Surrogate-model predictions

Formula & Symmetry & Case & Theory & Binding energy (positive if they attract) (Li_In(-1) + Sr_In(-1) → Li_In–Sr_In(-2)) [eV] \\
\hline
bixbyite In2O3 & Ia-3 & Li on In's site next to Sr on In's site & ML-estimated HSE06 & 0.22 \\